inverse perovskite Ba$_3$OSi was studied in ML-r2SCAN+rVV10 (remark: without LO-TO splitting), where its highest phonon wavenumber at q = 0 (without LO–TO splitting) equals 318 cm⁻¹. Within ML-r2SCAN, triclinic In$_3$Mg$_6$O$_{13}$Zr$_2$ (space group P1) (remark: without LO-TO splitting) is found to have a highest phonon wavenumber at q = 0 (without LO–TO splitting) of 649 cm⁻¹.